(100)-oriented Zr36CN3 surface (space group Imm2, no. 44) by an ML model of the study of adsorption in HSE06 (starting from r2SCAN's structures) -> E_ads of CO (HSE06) -3.88 eV
Hf2Cu on N-terminated diamond(110) by ML-r2SCAN with HSE06 band edges (remark: this method failed a lab check) -> electron barrier height 2.63 eV